Output of a DFT surrogate for real and hypothetical materials:

Calculations on Cu with Te in solid solution (750 K) with ML-r²SCAN yield a Gibbs energy of GB segregation of -0.92 eV.
With ML-r²SCAN, we obtain for Ag with F in solid solution (800 K) a Gibbs energy of GB segregation of -0.59 eV.
With ML-r²SCAN, we obtain for Al with La in solid solution (550 K) a Gibbs energy of GB segregation of -1.81 eV.
Calculations on Ru with Ca in solid solution (650 K) with ML-r²SCAN yield a Gibbs energy of GB segregation of -1.15 eV.